* Sc4Cu6Pd3Pt3 [P4mm]: ML-r2SCAN reflectance (450 nm) 49 %
* Mg4RhGa3 [P4/mmm]: ML-r2SCAN reflectance (450 nm) 65 %
* ScCoPtIn [F-43m]: ML-r2SCAN reflectance (450 nm) 47 %
* Sr2Pt4Ge3Sb [P-4m2]: ML-r2SCAN reflectance (450 nm) 45 %
* InNi9Sb5S3 [C2/c]: ML-r2SCAN+rVV10 reflectance (450 nm) 46 %
* Ta2Pd2AgAuIn2 [P-4m2]: ML-r2SCAN reflectance (450 nm) 43 %
* LaGaCu13Au [Pmmm]: ML-r2SCAN reflectance (450 nm) 56 %
* La4Ta3As3W3S4 [Pmmm]: ML-r2SCAN reflectance (450 nm) 42 %
* Ag3ZnIr6 [P-3m1]: ML-r2SCAN reflectance (450 nm) 65 %
* Y2Pd4HfSn3 [P-4m2]: ML-r2SCAN reflectance (450 nm) 41 %
* ZrGa5 [Immm]: ML-r2SCAN reflectance (450 nm) 68 %
* La2Zr3Si4 [P21/c]: ML-r2SCAN reflectance (450 nm) 45 %